Calculated results with some random noise added

approximate HSE06 run on wurtzite AlN, nearest-neighbour configuration of Ge at a site normally held by Al and a vacancy on the N sublattice (remark: a lower state of Ge_Al–v_N(-3) may be missing) finished: transition level above valence band (-2/-3) = 4 eV
approximate HSE06 run on α-quartz SiO2, 1NN complex of F on the O sublattice with a single Al atom replacing Si finished: ε(+1/0) referenced to the valence band edge = -0.1 eV
approximate HSE06 run on α-Al2O3 (R-3c), 1NN complex of Zn substituting for Al with C occupying one O site (remark: C_O–Zn_Al(+3) has rearranged away from the named sites) finished: transition level above valence band (+3/+2) = 2.95 eV
approximate HSE06 run on 4H-SiC (P63mc), Ti_Si-V_Si complex (remark: Ti_Si–v_Si(0) can rearrange into a lower defect; Ti_Si–v_Si(-1) can rearrange into a lower defect; Ti_Si–v_Si can rearrange into a lower defect) finished: 0/-1 thermodynamic level (from VBM) = 0.79 eV
approximate HSE06 run on Hf0.5Zr0.5O2 in hafnia's polar orthorhombic form, with Hf and Zr in alternate (001) planes, Si_Hf substitution (remark: some electrons of Si_Hf(-2) may be the host's own) finished: (-1/-2) level measured from the valence band maximum = 4.48 eV
approximate HSE06 run on monoclinic HfO2, Si on Hf's site next to Ti on Hf's site finished: 0/-1 ionization level above the VBM = 4.13 eV
approximate HSE06 run on rutile SnO2, Ga-on-Sn substitution directly beside Ga at a site normally held by Sn (remark: the host may rearrange around Ga_Sn–Ga_Sn(+1)) finished: (+1/0) level measured from the valence band maximum = 0.05 eV